Estimates, from a fitted model

# ML-estimated band gap [eV]; ML-estimated enthalpy of formation from the elements [eV/atom]
SnYKSe4: 1.9, -1.3
CsRbMoO<sub>4</sub>: 4.6, -2.2
CsYbZnO<sub>3</sub>: 3.7, -2.6
Ta<sub>2</sub>VAgO<sub>8</sub>: 2.6, -2.5
NaIn0.8Fe0.2O2: 2.7, -1.9
MgAg<sub>2</sub>Sn<sub>0.97</sub>Ge<sub>0.03</sub>Se<sub>4</sub>: 1.5, -0.55
Na6Ca3Si3PbS13: 3.0, -1.4
La<sub>2</sub>Mo<sub>4</sub>O<sub>15</sub>: 3.7, -2.5
Mg<sub>8</sub>Cd<sub>4</sub>Ge<sub>5</sub>O<sub>22</sub>: 4.6, -2.4
SrZrS2.14O0.86: 2.5, -2.5
RbCd<sub>0.1</sub>Sn<sub>0.9</sub>I<sub>3</sub> (Pnma, #62): 1.6, -1.0
P<sub>4</sub>Ir: 0.50, -0.64
Ba<sub>2</sub>CaP<sub>2</sub>: 1.7, -1.2
SbAg<sub>5</sub>Se<sub>4</sub>: 1.0, -0.17
ErCr0.3Ho0.7O3: 3.4, -3.7
Sb<sub>2</sub>S<sub>5</sub> (diantimony pentasulfide): 1.9, -0.21